Estimates for ideal, clean interfaces

We ran surrogate r²SCAN+rVV10 on a cubic TbHg (110)/orthorhombic Rb2ZnCl4 (010) junction (remark: this method failed a lab check: work of separation) and found that its work of separation W_sep is 0.7 J/m2.